Compound & Method & Remark & Interface separation energy [J m-2] \\
\hline
tetragonal TiAl (101) on top of orthorhombic Sr$_{3}$As$_{4}$ (010) & ML-r2SCAN+rVV10 & this method failed a lab check & 1.63 \\
rhombohedral KPrS$_{2}$ (10-14) on top of β-Ba$_{2}$TiO$_{4}$ (001) & ML-r2SCAN+rVV10 & this method failed a lab check & 0.73 \\
trigonal BaMg$_{2}$Bi$_{2}$ (0001) on top of monoclinic Bi$_{2}$Se$_{3}$O$_{10}$ (11-1) & ML-r2SCAN+rVV10 & this method failed a lab check & 0.90 \\
rock-salt LiF (100) on top of tetragonal GeO$_{2}$ (101) & ML-r2SCAN+rVV10 & this method failed a lab check & 0.83 \\